About these data: all values are estimated by a machine-learned model of the named method and are neither calculated nor measured. Some random noise has been added.

Checked the ML-r2SCAN+rVV10 work of separation after relaxation for Pd2Si(0001) (Fe2P structure) coated with Tl(0001), with C at an areal density of 4.8 nm^-2 at the boundary (remark: this method has passed no lab check, and failed one on pairs that react) and got 1.4 J/m2.
Within the ML-r2SCAN approximation, the work of separation (relaxed separated slabs minus the joined interface, per unit area, with the impurity on its preferred side) for a layer of Sn(100) on a substrate of delafossite-type PdCoO2(01-12) with B at an areal density of 3.9 nm^-2 sandwiched between them (remark: not checked against measurements) takes the value 0.8 J/m2.
Estimated defect-pair binding energy (all species neutral, positive for attraction) for a single O atom replacing As and the Cd-on-B substitution on neighbouring sites in BAs (ML-HSE06): 3.0 eV.
We report the ML-HSE06 stepwise interstitial binding energy for the defect in germanium made by adding a single O interstitial to the dopant-decorated vacancy Be2V (remark: all defects neutral) as 2.7 eV.
In this work, the bulk-to-interface transfer energy (dopant energy at the best interface site minus that in the semiconductor) for the Ta5Si3 (relaxed from COD 1528331)/Si(111) heterointerface hosting the Mg_Si substitutional defect (remark: an idealized interface) at the ML-r2SCAN level is about -2.7 eV.
